Learned estimates of DFT results

Calculations on I4/m Ta4N5(100) on C2/c CaGa4O7(100) with ML-r²SCAN+rVV10 with HSE06 band edges (remark: this method failed a lab check) yield a hole injection barrier of 3.67 eV.